Machine-learning estimates, not calculations

We ran surrogate r2SCAN+rVV10 on V₈N (100)/Ge (100) (remark: this method failed a lab check: work of separation) and found that its W_sep is 3.71 J m⁻².
We ran surrogate r2SCAN+rVV10 on PtIn₂ (110)/Ag (111) and found that its W_sep is 1.84 J m⁻².
When ScGe (001)/VTc (110) is calculated with surrogate r2SCAN+rVV10, the W_sep is 3.39 J m⁻².
We ran surrogate r2SCAN+rVV10 on K(110) on Al2O3(0001) (corundum structure) (remark: this method failed a lab check: a work of adhesion's change between two substrates) and found that its W_sep is 0.81 J m⁻².